Properties predicted by machine learning for possibly hypothetical materials (not calculations):

crystal  space group  system  functional  remark  result
HoMg6ScIn3H10  P4/mmm, no. 123  -  ML-r2SCAN  -  room-temperature resistivity 17.8 uOhm cm
C6H4BO2Br  C2/c, no. 15  H vacancy defect  ML-HSE06  further charges may be stable  ε(+/0) − Ev 1.54 eV
RbHf2Br9 (rubidium hafnium bromide)  P2/c, no. 13  -  ML-r2SCAN+rVV10  -  electron effective mass 3.2 m_e
CaTm2TiO7 (calcium thulium titanium oxide)  C2/c, no. 15  Ca diffusion via vacancies, ion charge: 2, path: the easiest  ML-r2SCAN on a learned potential's paths  -  activation energy for migration 1.52 eV